Estimated by a model fitted to DFT

{"compound": "V6Si5(110) grown on CaMg2Sb2(10-11)", "method": "ML-estimated r²SCAN+rVV10", "remark": "this method failed a lab check: work of separation", "W_sep [J m-2]": 1.41}
{"compound": "Pd13Te3(111) grown on MoSi2(110)", "method": "ML-estimated r²SCAN+rVV10", "W_sep [J m-2]": 3.5}